Machine-learning estimates, not calculations

When cubic BaSnO3(110) on orthorhombic Sb2Se3(101) is calculated with surrogate r2SCAN+rVV10, the work of separation (WoS) is 0.65 J m⁻².
We ran surrogate r2SCAN+rVV10 on niobium monoxide-type NbO(110) covered by Ir(001) (remark: this method has passed no lab check, and failed one on pairs that react) and found that its interfacial cleavage energy is 4.2 J m⁻².
We ran surrogate r2SCAN+rVV10 on P63/mmc Ti2AlC(0001) on F-43m BeTe(111)A (remark: this method failed a lab check: work of separation) and found that its work of separation (WoS) is 2.62 J m⁻².
We ran surrogate r2SCAN+rVV10 on body-centered cubic W(111) on rhombohedral HgIn(11-20) and found that its work of separation (WoS) is 2.84 J m⁻².
When Pm-3m HoMg(110) on Im-3m Mo(110) is calculated with surrogate r2SCAN+rVV10, the work of separation (WoS) is 3.12 J m⁻².
We ran surrogate r2SCAN+rVV10 on hexagonal WC(10-11) on full-Heusler Co2FeAl(111) and found that its work of separation (WoS) is 4.56 J m⁻².
We ran surrogate r2SCAN+rVV10 on orthorhombic LaRh(010) on tetragonal TiAlN2(001) [rock salt (100)] and found that its work of separation (WoS) is 2.12 J m⁻².
We ran surrogate r2SCAN+rVV10 on tetragonal MoO2(101) on rhombohedral RbTbS2(10-14) (remark: this method failed a lab check: work of separation) and found that its work of separation (WoS) is 1.01 J m⁻².
When trigonal SrZn2As2(0001) on cuprite Cu2O(111) is calculated with surrogate r2SCAN+rVV10, the work of separation (WoS) is 1.2 J m⁻².
When P4/mmm TaRu(101) on I-42d ZnSnSb2(110) is calculated with surrogate r2SCAN+rVV10 (remark: this method failed a lab check: work of separation), the work of separation (WoS) is 2.3 J m⁻².
We ran surrogate r2SCAN+rVV10 on face-centered cubic Pb(100) on cubic LaPd3(110) and found that its work of separation (WoS) is 2.36 J m⁻².
We ran surrogate r2SCAN+rVV10 on cubic InP(100) on loellingite FeAs2(101) and found that its work of separation (WoS) is 2.02 J m⁻².
When hexagonal Pd2Ge(10-10) on CrB-type TaB(001) is calculated with surrogate r2SCAN+rVV10, the work of separation (WoS) is 3.94 J m⁻².
We ran surrogate r2SCAN+rVV10 on Pm-3m BaZrO3(100) on I-4 ZnIn2Se4(001) and found that its work of separation (WoS) is 1.2 J m⁻².
When low-temperature CrI3(0001) on rhombohedral InSe(0001) is calculated with surrogate r2SCAN+rVV10, the work of separation (WoS) is 0.25 J m⁻².
When Im-3m W(100) on Pm-3m Cu3Au(111) is calculated with surrogate r2SCAN+rVV10, the work of separation (WoS) is 3.95 J m⁻².
When rutile-type IrO2(100) on cubic ErNiSb(110) is calculated with surrogate r2SCAN+rVV10 (remark: this method failed a lab check: work of separation), the work of separation (WoS) is 3.42 J m⁻².
When Pm-3m MgAg(110) on Pm-3m NdZn(110) is calculated with surrogate r2SCAN+rVV10, the work of separation (WoS) is 1.82 J m⁻².
When 413 MAX phase AlTi4N3(0001) on β-ZrMo2O8(20-1) is calculated with surrogate r2SCAN+rVV10 (remark: this method failed a lab check: work of separation), the work of separation (WoS) is 4.41 J m⁻².
When TiO2-terminated cubic perovskite-type BaTiO3(001) covered by Zn(0001) is calculated with surrogate r2SCAN+rVV10 (remark: this method failed a lab check: a work of adhesion's change between two substrates), the interfacial cleavage energy is 0.81 J m⁻².
We ran surrogate r2SCAN+rVV10 on hexagonal MoN(11-20) on cubic CuBr(110) (remark: this method failed a lab check: work of separation) and found that its work of separation (WoS) is 1.42 J m⁻².
When rock salt-type TiN(110) covered by Hf(0001) is calculated with surrogate r2SCAN+rVV10 (remark: this method has passed no lab check, and failed one on pairs that react), the interfacial cleavage energy is 4.07 J m⁻².
We ran surrogate r2SCAN+rVV10 on B2 PrHg(111) on 1T-PtTe2(0001) and found that its work of separation (WoS) is 1.71 J m⁻².
We ran surrogate r2SCAN+rVV10 on I4/mmm Pt2Si(112) on Pm-3m FeCo(110) and found that its work of separation (WoS) is 4.11 J m⁻².